| compound | space group | functional | remark | result |
|---|---|---|---|---|
| amorphous Be0.6Ge0.4O1.2N0.13 on GaN | - | ML-r2SCAN with hybrid band edges | a learned potential made the glass; this method failed a lab check | conduction band discontinuity (barrier for electrons) 1.7 eV |
| LiNbZn6Ge2Ru3 | Fm-3m | ML-DFT-r2SCAN | - | plasma frequency 3.4 eV |